Estimates, from a fitted model

# ML-estimated linear thermal expansion coefficient [10⁻⁶/K]; ML-estimated elastic modulus [gigapascals]; ML-estimated highest optical phonon frequency [cm⁻¹]
Ca₀.₂₆Mg₀.₇₄O 11.7 253 549
Ba₂LuNbO₆ [Fm3̄m] 7.5 222 812
magnesium selenate (MgSeO₄) 12.5 111 976
Pt0.67Mg0.33 10.7 174 265
NaSn₂N₃ 10.3 172 704
RhAlTb 11.6 99 302
Ba₂P₆O₁₁ 17.5 47.0 1133
C₂O₃ 28.4 18.6 2215